Neural-network predictions for possibly hypothetical materials.

Calculations on the interface between Ag (111) and Sn-terminated Ti<sub>2</sub>SnC (0001) with ML-r2SCAN+rVV10 (remark: this method failed a lab check) yield a work of separation of 1.87 J/m².
With ML-DD-RSH-CAM, we obtain for a Mo-on-Nd antisite defect in RbNdMo<sub>2</sub>O<sub>8</sub> (space group #60) (remark: further charges may be stable; 4f levels left out) a transition level above valence band (0/-1) of 6.35 eV.
Calculations on ScZnSi<sub>3</sub>Sb<sub>3</sub>Pt<sub>5</sub> (space group #165) with ML-r2SCAN meta-GGA yield a plasma frequency of 4.20 eV.
With ML-HSE06 hybrid DFT, we obtain for AuInHfO<sub>5</sub> (space group #12) a predicted band gap of 3.14 eV.
Calculations on the Ti<sub>2</sub>CCl<sub>2</sub>/1L-HfSe<sub>2</sub> contact with ML-r2SCAN+rVV10 with HSE06 band edges (remark: this method failed a lab check) yield an electron barrier of 0.25 eV.
With ML-r2SCAN meta-GGA, we obtain for Sr<sub>3</sub>TaAs<sub>3</sub>Te (space group #62) an electronic permittivity of 7.07.
With ML-r2SCAN meta-GGA, we obtain for Sr<sub>3</sub>Ac<sub>2</sub>UN<sub>6</sub> (space group #12) a predicted band gap of 1.28 eV.
Calculations on Ca(001) on CaWO4(001) (scheelite structure) with ML-r2SCAN+rVV10 with HSE06 band edges yield an electron barrier of 0.63 eV.
Calculations on Bi(PuN2)F (space group Cmcm, No. 63) with ML-r2SCAN meta-GGA yield an electronic permittivity of 9.4.
Calculations on bilayer AuI with ML-r2SCAN+rVV10 (remark: this method failed a lab check) yield a work of separation of 0.262 J/m².
With ML-r2SCAN+rVV10, we obtain for a monocalcium aluminate(0 0 1) slab (space group #5) a surface energy of 1.56 J/m2.
With ML-r2SCAN meta-GGA, we obtain for a Sr<sub>3</sub>Cd<sub>3</sub>Si<sub>4</sub>O<sub>14</sub>(2 0 -1) slab (space group #8) (from the bulk band edges) an ionization potential of 6.31 eV.